| compound | space group | system | functional | remark | result |
|---|---|---|---|---|---|
| largely disordered Sr₃Nb/a-HfO₂ interface | - | - | ML-r2SCAN | a learned potential made the glass; this method failed a lab check | effective gate work function φ_m,eff 3.27 eV |
| Mg5In3 | Im-3m | - | ML-LDA | - | estimated E_gap 0.00 eV |
| hafnium trisulfide (001)/RbYS₂(112̄0) interface, coincidence cell 2 | - | - | ML-r²SCAN+rVV10 with HSE06 band edges | - | E_v(HfS₃) - E_v(RbYS₂) -1.09 eV |
| amorphous In61Zn21Ga13Se5 oxide | - | - | ML-r²SCAN+rVV10 | a learned potential made the glass | Young modulus 104 GPa |
| titanium niobium carbide Ti₃Nb₂C₄ | C2/m, monoclinic | - | ML-PBEsol | - | bulk modulus B_0 231 GPa |
| Os₃Pt/a-HfO₂ interface | - | - | ML-r2SCAN | a learned potential made the glass | work per unit area to separate the interface without relaxation 1.95 J/m2 |
| lanthanum oxyorthosilicate (010) covered by ThRh₃(100) | - | - | ML-r²SCAN+rVV10 with HSE06 band edges | this method failed a lab check | electron injection barrier 2.52 eV |
| Cs2Cd6S7 | P42nm | - | ML-r²SCAN+rVV10 | - | estimated E_gap 1.85 eV |
| Ti₃Mg intermetallic | Pm3̄n, cubic | Mg–Ti antisite pair, charge: 0 | ML-r2SCAN | - | formation energy of a pair of neighbouring anti-site defects 0.40 eV |
| interface of β-Ga₁.₅Al₀.₅O₃ with β-In₀.₅Al₁.₅O₃, strained to β-Al₀.₇₅Ga₁.₂₅O₃ (001) | - | - | an ML model of a dielectric-dependent hybrid with spin–orbit coupling | this method failed a lab check | E_c(β-Al₁.₅In₀.₅O₃) - E_c(β-Al₀.₅Ga₁.₅O₃) 0.35 eV |
| CaCo₂Ir intermetallic | Cmmm, orthorhombic | - | ML-r2SCAN | - | modulus of elasticity in shear 46.9 GPa |
| ordered HfIn₀.₅Al₀.₅ | P312, trigonal | - | ML-PBEsol with spin–orbit coupling | - | electron-phonon resistivity at 300 K 39.0 uOhm cm |
| monolayer arsenene on Pb(100) | - | - | ML-r²SCAN+rVV10 with HSE06 band edges | this method failed a lab check | electron injection barrier 0.62 eV |
| CaGa2As2 | P2/m | (210) surface | ML-r²SCAN+rVV10 | - | valence band maximum below the vacuum level 3.83 eV |
| PbTi₃O₇(100)/arsenic triselenide (010) interface | - | - | ML-r²SCAN+rVV10 with HSE06 band edges | - | E_v(PbTi₃O₇) - E_v(As₂Se₃) -0.46 eV |
| Ga₂Mg₄Sr₄As₄O₅ | I4/mmm, tetragonal | evaluated at temperature T = 300 K | ML-r2SCAN | - | isotope-pure lattice thermal conductivity (LTC) 4.1 W m-1 K-1 |